Surrogate-model predictions

[surrogate r²SCAN+rVV10] P63/mmc Ru(10-11) on Pm-3m Pd3Sn(110): work of separation W_sep = 3.8 J/m2
[surrogate r²SCAN+rVV10] stannite Cu2CdGeTe4 (001)/rock-salt LiF (100) stack: work of separation W_sep = 0.23 J/m2
[surrogate r²SCAN+rVV10] Pm-3m YZn(110) on I4/mmm NbPd3(112): work of separation W_sep = 3.33 J/m2
[surrogate r²SCAN+rVV10] monoclinic Ni5Ge3 (110)/rhombohedral ScCl3 (0001) stack (remark: this method failed a lab check: work of separation): work of separation W_sep = 0.45 J/m2
[surrogate r²SCAN+rVV10] tetragonal MoSi2 (101)/rhombohedral MoS2 (0001) stack (remark: this method failed a lab check: work of separation): work of separation W_sep = 0.43 J/m2
[surrogate r²SCAN+rVV10] P-62m Pd2Si(0001) on P6/mmm Li3N(11-20) (remark: this method failed a lab check: work of separation): work of separation W_sep = 2.26 J/m2
[surrogate r²SCAN+rVV10] cubic GeTe (100)/tetragonal NaMgAs (001) stack: work of separation W_sep = 0.53 J/m2
[surrogate r²SCAN+rVV10] α-Ti3AlC2 (0001)/L12 HfIr3 (111) stack: work of separation W_sep = 5.22 J/m2
[surrogate r²SCAN+rVV10] cubic SrHg (110)/cubic CoGa (110) stack: work of separation W_sep = 1.93 J/m2
[surrogate r²SCAN+rVV10] TiSi (110)–Hf (0001) interface (remark: this method has passed no lab check, and failed one on pairs that react): work of separation W_sep = 3.22 J/m2
[surrogate r²SCAN+rVV10] tetragonal Pt3Ge (112)/orthorhombic Hf3AlN (010) stack: work of separation W_sep = 5.73 J/m2
[surrogate r²SCAN+rVV10] La(001) on Si2N2O(010) (sinoite structure) (remark: this method failed its lab check): work of separation W_sep = 2.66 J/m2